These calculated values have been blurred a little, so none is exact.

The shift of the electron barrier that approximate r2SCAN (VASP, unrelaxed) assigns to S for Si in the film (site 1, with 4 Ti and 3 Si as neighbours) at a contact of amorphous Ti0.50Si0.50 on Si, wide sample 8 is -0.2 eV.
For reference, the approximate r2SCAN (Ansatz, on VASP's structure) shift of the electron barrier for silicon contacted by amorphous Co0.50Si0.50 (sample 2) with P in place of Si at site 3 of plane 3 (4 neighboring Si atoms) is about -0.63 eV.
With approximate r2SCAN (VASP, relaxed), the shift of the electron barrier for silicon contacted by amorphous Y0.33Si0.67 (sample 4) with As in place of Si at site 1 of plane 1 (4 neighboring Si atoms) is -0.29 eV.
For the shift of the electron barrier of an amorphous Ti0.50Si0.50 contact on Si (sample 3) with In in place of the Si atom at site 1 in the film (adjacent to 4 Ti and 3 Si), approximate r2SCAN (VASP, relaxed, k points: 4, spin orbit: False) yields about 0.23 eV.
